Cd<sub>2</sub>HgSnSe<sub>4</sub> (102) surface [No. 121]; ML-r2SCAN+rVV10; ionization energy 5.4 eV
Ti<sub>17</sub>Sc<sub>4</sub>Y<sub>2</sub>O<sub>43</sub> (001) surface [No. 2]; ML-r2SCAN; surface energy 1.1 J/m2
CaWO<sub>4</sub>(112) (scheelite structure)–TiAl(101) interface; ML-r2SCAN+rVV10 with HSE06 band edges; electron barrier 1.0 eV
c-BN(001)–YZn<sub>3</sub> interface; ML-r2SCAN with HSE06 band edges (remark: this method failed a lab check); electron barrier 3.3 eV
Cu<sub>2</sub>GeTe<sub>3</sub>(010)/SrMg(100) junction; ML-r2SCAN+rVV10 (remark: this method failed a lab check); work of separation 1.8 J/m²
Al<sub>2</sub>GdNdO<sub>6</sub> [No. 155]; ML-HSE06 (remark: 4f levels left out); predicted band gap 6.2 eV
Fe<sub>5</sub>Sr<sub>7</sub>Si<sub>3</sub>C<sub>2</sub>N [No. 156]; ML-r2SCAN; shear modulus 28 GPa
HNiRhF<sub>6</sub> [No. 102]; ML-r2SCAN+U; bulk modulus 86 GPa
Pt<sub>3</sub>NiB<sub>2</sub> (311) surface [No. 12]; ML-RPBE; adsorption energy of N by RPBE -0.1 eV
Ni<sub>3</sub>BaP<sub>7</sub> [No. 44]; ML-r2SCAN; bulk modulus 102 GPa
glassy (MgO)<sub>0.58</sub>(SiO<sub>2</sub>)<sub>0.42</sub>; an ML model of a learned potential; density 2.7 g/cm³
Ca3Mn2O8 [R-3m]; ML-PBEsol+U; electronic permittivity 4.8
Al<sub>0.3125</sub>Ga<sub>0.6875</sub>As<sub>0.9375</sub>Sb<sub>0.0625</sub>/Al<sub>0.625</sub>Ga<sub>0.375</sub>As<sub>0.125</sub>Sb<sub>0.875</sub>, pseudomorphic on InP(001); ML-HSE06+SOC (remark: this method failed a lab check); electron barrier from the first layer into the second 0.5 eV
Cr<sub>2</sub>MoGe [No. 40]; ML-r2SCAN; bulk modulus 144 GPa
SnCdAs<sub>2</sub> [No. 122], cadmium vacancy diffusion, ion charge: 2, path: the easiest; ML-HSE06 on a learned potential's paths; migration barrier 1.3 eV
InCuSeS [No. 9], substitutional tin on the indium site, optimal growth conditions for forming the defect; ML-r2SCAN with HSE06 band edges (remark: further charges may be stable); formation energy with Fermi level in mid gap 0.3 eV
glassy (GeO<sub>2</sub>)<sub>0.693</sub>(B<sub>2</sub>O<sub>3</sub>)<sub>0.203</sub>(Li<sub>2</sub>O)<sub>0.105</sub>; ML-r2SCAN with HSE06's shift (remark: a learned potential made the glass; this method failed a lab check); predicted Tauc gap 5.1 eV
Sc<sub>2</sub>GeN<sub>2</sub> [No. 18]; ML-r2SCAN; bulk modulus 139 GPa
OsAu on amorphous HfO2; ML-r2SCAN (remark: a learned potential made the glass; this method failed a lab check); effective work function 4.7 eV
In<sub>0.6875</sub>Ga<sub>0.3125</sub>As/In<sub>0.4375</sub>Al<sub>0.5625</sub>As<sub>0.8125</sub>P<sub>0.1875</sub>, pseudomorphic on In<sub>0.375</sub>Ga<sub>0.625</sub>As(001); ML-HSE06+SOC (remark: this method failed a lab check); electron barrier from the first layer into the second 0.8 eV
bilayer Pd5AlI2; ML-r2SCAN+rVV10 (remark: this method failed a lab check); work of separation 0.39 J/m²
BaGa2O4 [Pnma], (100) surface; ML-r2SCAN; ionization energy 3.4 eV
MgTiO<sub>3</sub>(01-12) deposited on FeP<sub>2</sub>(101); ML-r2SCAN+rVV10 with HSE06 band edges; valence offset (film less substrate) -3.1 eV
4H-SiC(000-1)–Ti<sub>2</sub>AlC interface; ML-r2SCAN with HSE06 band edges (remark: this method failed a lab check); electron barrier 0.5 eV